* amorphous Ti66Ca27W7 alloy (at.%): ML-r²SCAN (remark: a learned potential made the glass) density 3.87 g/cm3
* Ba2MgH6 (space group Pnma): ML-HSE predicted bandgap 3.89 eV
* Y2Ga3AlN6 (space group P1): ML-GGA-PBEsol ε∞ 6.21
* a-HfO2–GeO2 (71 mol% HfO2, 29 mol% GeO2): ML-r2SCAN+rVV10 (remark: a learned potential made the glass) formation energy -3.14 eV/atom
* YNiAl4 (space group Pmma): ML-r²SCAN plasma frequency 3.40 eV
* Os16H24Mn3N22O10 (space group P-1): ML-r2SCAN+rVV10 hole eff. mass 4.8 m_0
* Co2As4RuRh (space group P21/m): ML-r²SCAN electron-phonon resistivity at 300 K 45.6 micro-ohm cm
* Al6SiNi9Sn2 (space group R3m): ML-r²SCAN orientation-averaged linear expansion coefficient α(300 K) 13.3 ppm/K
* Ca7RaTi8O24 (space group Cmc21), (110) surface, from the bulk band edges: ML-HSE ionization energy 6.87 eV
* GaSCl(0001) (space group P-3m1): ML-r²SCAN surface formation energy 0.03 J/m2
* R-3m RbLaSe2(11-20) on P2/c ScNbO4(110): ML-r2SCAN+rVV10 (remark: this method failed a lab check) work of separation W_sep 0.76 J/m2
* Cs3Rb9Re3TeF32 (space group I4/mmm): ML-r²SCAN predicted bandgap 0.84 eV